Estimates, from a fitted model

Table. ML-estimated out-of-plane lattice constant [Å].
Sr3Sc2V6H6O18 (R-3, rhombohedral) is 13.00
CdSb2 (I4122) is 4.727
ScB2Os2 (I4/mmm) is 4.965
Mo0.08W0.92C (P-6m2, hexagonal) is 4.062
PrZn3As3 (P63/mmc) is 16.11
LuMn6As0.7Ge5.3 (P6/mmm) is 8.07
NdRu2As2 (I4/mmm, tetragonal) is 10.06
GeO (R-3m) is 7.32
SmPdAl4Ge2 (R-3m, rhombohedral) is 31.99
Cs8SnO6 (R-3) is 13.40
Sr4Ge3Cl2O9 (P63, hexagonal) is 8.91
Tm8Ni18P11 (P-6m2) is 5.12
RbZnP (P4/nmm, tetragonal) is 10.15
Ba4AgGe3S10Cl (P63, hexagonal) is 10.06
Sr0.03Ba1.97O (R-3m, rhombohedral) is 20.20
BaLa1.25Pr0.75MnS5 (I4/mcm) is 14.26
Mn5O2 (P41212) is 6.06
WPt3 (P63/mmc, hexagonal) is 5.23
Zr2CoBi (P63/mmc, hexagonal) is 6.94
Fe0.99Na0.01O (P63mc, hexagonal) is 6.82
Ba0.1Sr1.9FeCoO5.89 (I4/m, tetragonal) is 7.90
Na5Al3H14 (P4/mnc, tetragonal) is 8.26
NdIrSb (I41md, tetragonal) is 10.63
IS2 (P-3m1, trigonal) is 6.52
Zn0.85Fe0.15Cu2GeSe4 (I-42m, tetragonal) is 11.51
Ba2SrY2O6 (I4/mmm, tetragonal) is 19.61
SrNi4Sn1.8Ge0.2 (I4/mcm) is 7.15
HgB2S4 (I-4, tetragonal) is 8.32
BaNd2CdO5 (P-4b2, tetragonal) is 8.65
GdFeSbO (P4/nmm) is 8.73
LiGe3Pt (I4mm, tetragonal) is 10.44
CeAgCd (P-62m, hexagonal) is 3.662